Machine-learning estimates, not calculations

According to ML-predicted HSE06, Mo on Hf's site next to Sr on Hf's site in HfO2 (Pca21) has a binding energy (positive if they attract) (Fermi level at the conduction band's bottom) of -1.22 eV.
According to estimated HSE06, the nearest-neighbour configuration of B occupying one C site and the N interstitial in 4H-SiC has a binding energy (positive if they attract) (B_C(-1) + N_i(+1) → B_C–N_i(0)) of 1.85 eV.